These notes report only estimates from a machine-learned model of what the named methods would give, not calculations or measurements. Some random noise has been added.

Here the pairing energy for neutral defects (positive if bound) for a complex of an oxygen interstitial and zirconium replacing silicon (O<sub>i</sub>–Zr<sub>Si</sub>) in zinc-blende Si<sub>0.5</sub>Ge<sub>0.5</sub> (F-43m, alloy in an ordered configuration) is given by surrogate DFT-HSE06 as 1.0 eV.
The Eb (energy cost of separating the pair) for neutral pair from neutral constituents for the B–Au complex (B(Si)–Au(Ge)) in zinc-blende Si0.5Ge0.5 (F-43m, no. 216, ordered alloy structure), according to surrogate DFT-HSE06, is 0.34 eV.
With surrogate DFT-HSE06, the total cluster binding energy for a vacant site bordered by two Te and one Bi in substitutional positions in diamond-cubic Ge (Fd-3m) (remark: all defects neutral) is 6.79 eV.
The predicted binding energy (positive = bound) for neutral pair from neutral constituents for Se(Ge)–W(i) in Ge (germanium), using surrogate DFT-HSE06, is 1.12 eV.
For a system consisting of a vacant site bordered by one Mg and three B in substitutional positions in diamond cubic Si (Fd-3m) (remark: all defects neutral), the surrogate DFT-HSE06 total vacancy-dopant binding energy is 3.1 eV.
Note on the Fe interstitial trapped by a cluster of one As substituted next to a vacancy in Si (remark: all defects neutral): binding energy of the added interstitial with surrogate DFT-HSE06 is 3.88 eV.
Entry for Al on Si's site next to interstitial Au in zinc-blende SiGe (F-43m, an ordered alloy): surrogate DFT-HSE06 binding energy (positive if they attract) (between neutral defects) = 0.8 eV.
The predicted neutral-interstitial binding energy for the Cl interstitial trapped by the As4V cluster in diamond cubic Si (No. 227), using surrogate DFT-HSE06, is 1.16 eV.
Q: What is the surrogate DFT-HSE06 overall cluster binding energy (all species neutral, positive when more stable than the fully separated parts) for a vacant site bordered by two In and two Sn in substitutional positions in silicon-I? A: 5.2 eV.
System: a single F interstitial held at the vacancy-centred Mg2V cluster in Si; functional: surrogate DFT-HSE06; trap binding energy (last interstitial only, all species neutral, positive if trapped): about 2.8 eV.
[surrogate DFT-HSE06] The sequential binding energy (energy with which the preformed neutral cluster holds one further neutral interstitial) for the defect in elemental silicon made by adding Ti at an interstitial site to a vacancy decorated with two Te on adjacent substitutional sites is 1.93 eV.
The entry for H on Ge's site next to Sr on Ge's site in diamond-cubic Ge (Fd-3m) records the surrogate DFT-HSE06 binding energy of the complex (neutral pair from neutral constituents, positive if bound) as about 2.94 eV.
The sequential binding energy (energy with which the preformed neutral cluster holds one further neutral interstitial) for a complex of one vacancy and three Mg on adjoining lattice sites in α-germanium after capturing Ru at an interstitial site, according to surrogate DFT-HSE06, is 2.0 eV.
Applied to the complex formed by the C interstitial and a Mo substitutional in diamond cubic silicon (Fd-3m, cubic), surrogate DFT-HSE06 gives the E_bind (neutral defects, energy cost of separating the pair) as about 2.4 eV.
Going by surrogate DFT-HSE06, the complex binding energy (energy released on pairing) for neutral defects for the Pt–Nb complex (Pt_Si–Nb_i) in zinc blende SiGe (alloy in an ordered configuration) should be about 1.8 eV.
The binding energy (positive if they attract) (between neutral defects) that surrogate DFT-HSE06 assigns to the Naᵢ–Hfᵢ complex in zinc-blende Si₀.₅Ge₀.₅ (long-range-ordered alloy) is about 1.06 eV.
For the vanadium interstitial held at a complex of one vacancy and three Se on adjoining lattice sites in Si-I (remark: all defects neutral), we find the surrogate DFT-HSE06 stepwise interstitial binding energy to be 1.3 eV.
Estimated sequential binding energy (energy with which the preformed neutral cluster holds one further neutral interstitial) for a monovacancy with one N substituted in its first shell in diamond-cubic Ge (Fd-3m) with the Ni_i defect attached (surrogate DFT-HSE06): 3.0 eV.
